Properties predicted by machine learning for real and hypothetical materials (not calculations).

Calculations on a-SiTaLaAlOx (Si:Ta:La:Al = 34:25:23:18) with ML-HSE06 hybrid DFT (remark: a learned potential made the glass) yield an estimated gap with tail states of 5.31 eV.

Calculations on O migration by the vacancy mechanism in Ac7LaZn4O16 (P4/mbm) (charge: -2, path: the easiest) with ML-HSE06 on a learned potential's paths yield a barrier height for migration of 0.56 eV.

Calculations on Y4InGe4 (C2/m, monoclinic) with ML-r2SCAN meta-GGA yield an estimated band gap E_g of 0.00 eV.

Calculations on Cs4KSiBiAs2 (R3m, rhombohedral) with ML-r2SCANh yield a static k value of 9.8.